Neural-network predictions for real and hypothetical materials (not calculations):

| formula | space group | functional | result |
|---|---|---|---|
| CrSbPbO5 | P-1 | ML-HSE06 hybrid DFT | largest atomic magnetic moment 2.37 Bohr magnetons |
| Rb2LiGaF6 | R-3m | ML-r2SCAN meta-GGA | 33 component of the elastic stiffness tensor in Voigt notation 91 GPa |
| Dy16Hf3Ta21Nb16 | I4/mmm | ML-r2SCAN meta-GGA | interband ε2 at 0.75 eV 63 |
| Ta4IrGa | I422 | ML-r2SCAN meta-GGA | avg. Im ε_inter for λ from 800 to 2500 nm 46.2 |